| compound | space group | theory | 66 component of the elastic stiffness tensor in Voigt notation [GPa] |
|---|---|---|---|
| orthorhombic BaAg2AsTe4 | I222 | ML-r²SCAN+rVV10 | 12.4 |
| orthorhombic BaMg2PdO5 | Immm | ML-r²SCAN | 66.5 |